A fitted model's guesses

crystal; space group; functional; result
ScSn11Si; C2/m; ML-DFT-r2SCAN; 650 nm reflectance 74.6 %
C3H10NO5P; No. 14; ML-r2SCAN+rVV10; ratio of bulk to shear moduli (K/G) 2.09